Within ML-HSE06 with spin-orbit coupling, Bi2O4Sn (space group R-3m) is found to have an estimated E_gap of 0.72 eV.

Within ML-DD-r2SCANH with spin-orbit coupling, SnSr4Te5 (space group C2/m) is found to have an estimated E_gap of 2.47 eV.

Al4MgP6Si (space group P-42_1m) was studied in ML-DFT-HSE06, where its estimated E_gap equals 2.16 eV.

Within ML-DFT-HSE06, LiO15Rb2ReSb4 (space group C2/m) is found to have an estimated E_gap of 3.40 eV.

Within ML-DFT-HSE06, CaVS2 (space group P21/c) is found to have an estimated E_gap of 2.24 eV.

Within ML-DFT-HSE06, CrF14MoSnTa (space group C2) is found to have an estimated E_gap of 3.36 eV.

CsNiSe3U (space group P2_1/m) was studied in ML-DFT-HSE06, where its estimated E_gap equals 0.43 eV.

AuSiSn (space group P213) was studied in ML-DFT-HSE06, where its estimated E_gap equals 0.00 eV.

BaGaGeLaO6 (space group P4mm) was studied in ML-DFT-HSE06, where its estimated E_gap equals 3.10 eV.

Li2U2VSnH2O12 (space group R-3) was studied in ML-DFT-HSE06, where its estimated E_gap equals 3.10 eV.

H6LiScZn (space group P-31c) was studied in ML-DFT-HSE06, where its estimated E_gap equals 2.58 eV.

Within ML-DFT-HSE06, RbBaI2Cl (space group P4/mmm) is found to have an estimated E_gap of 4.35 eV.

Ca11CdO12 (space group P-3m1) was studied in ML-DFT-HSE06, where its estimated E_gap equals 4.77 eV.

Within ML-DFT-HSE06, BBa2Se4 (space group P2_1/m) is found to have an estimated E_gap of 0.00 eV.

Hf6CuSb2 (space group P-62m) was studied in ML-DFT-HSE06, where its estimated E_gap equals 0.00 eV.

Within ML-DFT-HSE06, Ir12Rh8S9Se27 (space group Pnma) is found to have an estimated E_gap of 0.83 eV.

GaB2WN5 (space group Pca21) was studied in ML-DFT-HSE06, where its estimated E_gap equals 1.86 eV.

Within ML-DFT-HSE06, As2Ge6Mg6Se15 (space group P4_32_12) is found to have an estimated E_gap of 1.71 eV.

Within ML-DFT-HSE06, Ba13Sn9As6S2O13 (space group P-421m) is found to have an estimated E_gap of 0.88 eV.

TlHgSbTe3 (space group Cmc21) was studied in ML-DFT-HSE06, where its estimated E_gap equals 0.59 eV.

Li6O6OsRb (space group R-3m) was studied in ML-GW (G0W0@r2SCAN), where its estimated E_gap equals 3.28 eV.

Within ML-DFT-HSE06, Al4Cu3Mn4PtRh4 (space group P-3) is found to have an estimated E_gap of 0.00 eV.

AlFe4Hf2Sb (space group P4/mmm) was studied in ML-DFT-HSE06, where its estimated E_gap equals 1.40 eV.

H2O6SSn (space group Pnma) was studied in ML-DFT-HSE06, where its estimated E_gap equals 5.30 eV.

Within ML-DFT-HSE06, AlN2Pt8Sr12Zn3 (space group P-1) is found to have an estimated E_gap of 0.00 eV.

Within ML-DFT-HSE06, O7PdSe32 (space group P1) is found to have an estimated E_gap of 1.50 eV.

GaNaSb2 (space group P4_2/mnm) was studied in an ML model of an optimally tuned hybrid with spin-orbit coupling, where its estimated E_gap equals 0.71 eV.

Within ML-DFT-HSE06, BiCaFO2 (space group P2_1/m) is found to have an estimated E_gap of 3.84 eV.

Within ML-DFT-HSE06, LaAg10Zn2 (space group Fmmm) is found to have an estimated E_gap of 0.00 eV.

Within ML-DFT-HSE06, Ca2O17Y10 (space group Cm) is found to have an estimated E_gap of 5.43 eV.

Within ML-DFT-HSE06, CaGa2O12SeSr5 (space group Fm-3m) is found to have an estimated E_gap of 2.20 eV.

Within ML-DFT-HSE06, Cs3O12OsW4 (space group I4) is found to have an estimated E_gap of 0.65 eV.